Source of all values: a machine-learned model estimating the named method's output, not calculations or measurements. Some random noise has been added.

Estimated HSE06 predicts the neutral binding energy (referenced to the two isolated neutral defects, positive if pairing is favoured) for Ni at an interstitial site and interstitial Au side by side in anatase TiO2 to be about 1.6 eV.
According to estimated HSE06, the binding energy (separated minus paired, all defects neutral) for the nearest-neighbour configuration of a vacancy on the P sublattice and a single Mo interstitial in InP (F-43m) equals about 2.4 eV.
The neutral-state binding energy that estimated HSE06 assigns to a pair of adjacent defects in InGaAs2 (P-4m2) comprising the Mo interstitial and C on the As sublattice is about 1.7 eV.
The estimated HSE06 data give the binding energy (drop in energy from two distant neutral defects to one neutral pair) for a complex of a single Cl atom replacing O and an interstitial Zr atom at nearest-neighbour separation in hexagonal La2O3 as -0.39 eV.
Turning to substitutional Sb on the Zn site as a nearest neighbour of the Sc interstitial in crystalline InGaZnO4, with Ga and Zn ordered in rows, the estimated HSE06 binding energy (energy released when two neutral defects form a neutral pair) amounts to -0.7 eV.
With the estimated HSE06 functional, the pair dissociation energy (energy needed to split the neutral pair into isolated neutral defects) for rhombohedral LaAlO3 containing one Br atom in place of a host O atom and S at an interstitial site as nearest neighbours works out to 3.1 eV.
Using estimated HSE06, we find that the pair stabilization energy (energy saved by combining two neutral defects into a neutral complex) for a single Mg atom replacing B paired with the B monovacancy at nearest-neighbour distance in BN (F-43m) is 1.5 eV.
For the neutral-pair binding energy for LaAlO3 (R-3c) with a vacant La site sitting right next to a single C atom replacing O, the estimated HSE06 value is about 2.1 eV.
With the estimated HSE06 functional, the complex binding energy (sum of the two neutral formation energies minus that of the neutral pair) for the first-neighbour pair formed by the Pt interstitial and the vanadium interstitial in β-Ga2O3 works out to about 1.3 eV.
For reference, the estimated HSE06 neutral-state binding energy for a defect pair in SnO (P4/nmm) with N at a site normally held by O next to the Y-on-Sn substitution is 0.29 eV.
Modelling ZnS with interstitial Ni sitting right next to a single C atom replacing Zn with estimated HSE06, one finds that the pair binding energy (neutral charge states, negative if unbound) is 3.29 eV.
